Surrogate-model predictions

| formula | method | remark | work of separation [J/m²] |
|---|---|---|---|
| CuGaS2 (110) [I-42d] on a Rb2PbCl6 (110) [Fm-3m] substrate | ML-r2SCAN+rVV10 | - | 0.38 |
| ZrTe (10-11) [P-6m2] on a W2C (111) [Pbcn] substrate | ML-r2SCAN+rVV10 | - | 3.28 |
| SrIn2O4 (100) [Pnma] on a K2Te (111) [Fm-3m] substrate | ML-r2SCAN+rVV10 | - | 0.77 |
| P21/c La2Si2O7(011) on Pnma GdScO3(100) | ML-r2SCAN+rVV10 | - | 1.25 |
| P4/mmm SrNb4O6(001) on Im-3m Cr(110) | ML-r2SCAN+rVV10 | - | 1.94 |
| Nb6C5 (11-1) [C2/m] on a Pb (111) [Fm-3m] substrate | ML-r2SCAN+rVV10 | - | 2.07 |
| Ti2GaC (0001) [P63/mmc] on a Ru (0001) [P63/mmc] substrate | ML-r2SCAN+rVV10 | - | 5.6 |
| Fm-3m SrO(100) on Im-3 IrP3(100) | ML-r2SCAN+rVV10 | - | 0.94 |
| Ni2Si (100) [Pnma] on a Pd7Se4 (010) [P21212] substrate | ML-r2SCAN+rVV10 | - | 3.03 |
| MgPd (110) [Pm-3m] on a TaIr3 (111) [Pm-3m] substrate | ML-r2SCAN+rVV10 | - | 3.48 |
| P21/c LaTaO4(100) on Pnma NdScO3(100) | ML-r2SCAN+rVV10 | - | 1.6 |
| TmAu (110) [Pm-3m] on a Ru2Si (100) [Pnma] substrate | ML-r2SCAN+rVV10 | - | 3.71 |
| I41/amd NbBO4(100) on P63/mmc K3Bi(10-10) | ML-r2SCAN+rVV10 | - | 0.69 |
| Al (111) [Fm-3m] on a Tc (10-11) [P63/mmc] substrate | ML-r2SCAN+rVV10 | - | 4.76 |
| Pd(001) on BN(110) (zinc blende structure) | ML-r2SCAN+rVV10 | this method failed its lab check | 1.85 |
| rutile-structured ZnF2 (100)–Os (0001) interface | ML-r2SCAN+rVV10 | this method has passed no lab check, and failed one on pairs that react | 0.86 |
| P4/mmm TiAl(110) on Fm-3m Ac(100) | ML-r2SCAN+rVV10 | - | 1.97 |
| ZnWO4 (111) [P2/c] on an YTaO4 (11-1) [P2/c] substrate | ML-r2SCAN+rVV10 | - | 1.23 |
| HfO2 (110) [Fm-3m] on a Lu2WO6 (101) [P2/c] substrate | ML-r2SCAN+rVV10 | - | 2.5 |
| LaRh2 (110) [Fd-3m] on a ZrSi2 (010) [Cmcm] substrate | ML-r2SCAN+rVV10 | - | 4.35 |
| P42/mnm SnO2(101) on F-43m ZnTe(110) | ML-r2SCAN+rVV10 | - | 0.59 |
| YCo5 (0001) [P6/mmm] on a ThP (100) [Fm-3m] substrate | ML-r2SCAN+rVV10 | - | 3.16 |
| V3Ge (100) [Pm-3n] on a Mo3Ga (100) [Pm-3n] substrate | ML-r2SCAN+rVV10 | - | 5.05 |
| PbTiO3 (100) [P4mm] on a NaLuS2 (10-14) [R-3m] substrate | ML-r2SCAN+rVV10 | - | 1.64 |
| Fd-3m LuIr2(110) on Pa-3 PdSb2(110) | ML-r2SCAN+rVV10 | - | 3.44 |
| AlTi4N3 (0001) [P63/mmc] on an Ar (100) [Fm-3m] substrate | ML-r2SCAN+rVV10 | this method failed a lab check: work of separation | 0.18 |
| Imma BaAg2(011) on P63/mmc Dy(0001) | ML-r2SCAN+rVV10 | - | 1.49 |
| BaMoO3 (100) [Pm-3m] on an AgCl (100) [Fm-3m] substrate | ML-r2SCAN+rVV10 | this method failed a lab check: work of separation | 1.25 |
| Zr3AlN (021) [Cmcm] on a LaPd3 (110) [Pm-3m] substrate | ML-r2SCAN+rVV10 | - | 3.82 |
| SmSI (0001) [R-3m] on an YF3 (101) [Pnma] substrate | ML-r2SCAN+rVV10 | - | 0.22 |
| P6/mmm YbSi2(11-21) on Fd-3m Si(111) | ML-r2SCAN+rVV10 | this method failed a lab check: work of separation | 2.32 |
| Ba2ZnN2 (110) [I4/mmm] on a PbO (100) [Pbcm] substrate | ML-r2SCAN+rVV10 | - | 0.46 |